In place of calculations or measurements, all entries below give a machine-learned model's estimate of what the named method would yield. Some random noise has been added.

Going by ML-predicted HSE06, the pair binding strength (energy by which the neutral pair lies below its separate neutral constituents) for one Sc atom in an interstitial position trapped at the Sb monovacancy in zinc-blende GaSb should be about 1.84 eV.
As for Cu at a site normally held by B adjacent to vanadium at an interstitial site in BAs, the neutral-pair binding energy with ML-predicted HSE06 comes out at about 2.60 eV.
The pair binding strength (energy by which the neutral pair lies below its separate neutral constituents) for a single Au atom replacing Zn next to Mn occupying one Zn site in crystalline InGaZnO4, with Ga and Zn ordered in rows, according to ML-predicted HSE06, is 2.36 eV.
The pairing energy (isolated neutral defects minus neutral pair, positive if bound) obtained with ML-predicted HSE06 for ZnSe with Re at a site normally held by Zn sitting right next to one Ti atom in an interstitial position is 2.4 eV.
Using ML-predicted HSE06, we find that the defect binding energy (pair and separate parts all uncharged, positive means bound) for an interstitial W atom and Mg substituting for Zn in adjacent positions in the ZnS lattice is 0.6 eV.
ML-predicted HSE06 predicts the pair binding energy for the 1NN complex of one Cl atom in an interstitial position with interstitial F in anatase TiO2 (remark: all defects neutral) to be about 1.07 eV.
